ML estimates for known or invented materials:

formula; symmetry; functional; E_vac − E_VBM [eV]
trigonal Li₂ThN₂(0001) surface; P3̄m1; ML-r²SCAN+rVV10; 2.70